Approximate values from a learned model for known or invented materials (not calculations)

[ML-r2SCAN meta-GGA] Sc₂Hf₅Zr₃C₅N₅ (space group P2/c, #13): predicted E_gap = 0.0 eV
[ML-r2SCAN meta-GGA] GaAl3P4 (space group Pmn21), (230) surface: E_vac − E_VBM = 5.9 eV
[ML-r2SCAN meta-GGA] Zr6C2O3Mo (space group C2/m), (10-1) surface: surface energy per unit area = 1.6 J/m²
[ML-HSE06+SOC] InAlAs (In fraction 0.75)–InAlP (In fraction 0.8125) heterointerface, coherently strained to (001)-oriented InP (remark: this method failed a lab check): valence band offset Ev(In₀.₇₅Al₀.₂₅As) − Ev(In₀.₈₁₂₅Al₀.₁₈₇₅P) = 0.4 eV
[ML-r2SCAN meta-GGA] MgPd₂Al₉ (space group I4₁/amd, #141): plasma energy ħω_p = 3.8 eV
[ML-r2SCAN meta-GGA] La5Ir4Cu6 (space group Immm): formation energy from the elements = -0.4 eV/atom
[ML-r2SCAN+rVV10 with HSE06 band edges] AuCu3-type TmIn₃(100)/fluorite CaF₂(111) interface (remark: this method failed a lab check; 4f levels left out): n-type SBH = 2.0 eV
[ML-r2SCAN meta-GGA] Y₄HfZnGa₂Rh₈ (space group P1̄, #2): average linear thermal expansion coefficient at 300 K = 10 ppm/K
[ML-r2SCAN+rVV10] Ru(0001) coating on Ti-terminated 211 MAX-structured Ti₂AlC(0001) (remark: this method failed a lab check): interfacial cleavage energy = 5.9 J/m²
[ML-r2SCAN+rVV10] (001) Sc₂ZrO₃ surface (space group I4/mmm, #139): electron work function = 2.4 eV
[ML-r2SCAN meta-GGA] (001) Y₂CuAl surface (space group P4/mmm, #123): surface energy per unit area = 1.4 J/m²
[ML-r2SCAN+rVV10 with HSE06 band edges] Ti₂CCl₂–monolayer BiOBr interface (remark: this method failed a lab check): n-type SBH = -0.1 eV
[ML-HSE06 hybrid DFT] Be₂SnSiN₄ (space group I4̄, #82), Sn antisite on the Be site (Sn_Be) (remark: further charges may be stable): (+/0) CTL above the VBM = 3.4 eV
[ML-r2SCAN and HSE06] beta-MnTe₂O₅: static k value = 14
[ML-r2SCAN meta-GGA] (116) Mg₂PdS₃ surface (space group P4₂/mmc, #131): E_vac − E_VBM = 5.5 eV
[an ML model of the study of a defect (r2SCAN+rVV10, against HSE06's band edges)] Li2Ca2MgSn2Te6 (space group R3m), interstitial H (remark: further charges may be stable): defect formation energy at mid-gap under the most favorable growth conditions = 1.3 eV
[ML-r2SCAN+rVV10] CsGe3 (space group P4/mmm): formation energy from the elements = 0.0 eV/atom
[ML-r2SCAN meta-GGA] InGaO₃ (space group P6₃/mmc, #194), interchange of one Ga atom and one In atom, charge: 0: formation energy of a close antisite pair = 0.8 eV
[ML-r2SCAN meta-GGA] a-SiO₂/a-HfO₂ interface with La–Sc oxide interlayer (cation ratio 50:50) (remark: a learned potential made the glass; this method failed a lab check; the HfO2 is largely crystalline): Vth change = -0.42 V
[ML-r2SCAN meta-GGA] Cu₃AgHg₂I₄ (space group I222, #23): electron effective mass = 0.5 m_0
[ML-r2SCAN meta-GGA] CeMg₄Al₁₂Cu₄Ru₂ (space group Pbam, #55): plasma energy ħω_p = 2.7 eV
[ML-r2SCAN+rVV10] POBrF2 (space group Pnma), (210) surface: surface energy per unit area = 0.1 J/m²
[ML-r2SCAN meta-GGA] amorphous ZrO₂ covered by BiZn (remark: a learned potential made the glass): unrelaxed Wad = 0.4 J/m²
[ML-r2SCAN+rVV10 with HSE06 band edges] tetragonal Y₂BiO₂(001)/δ-UO₃(110) interface (remark: this method failed a lab check): n-type SBH = 0.3 eV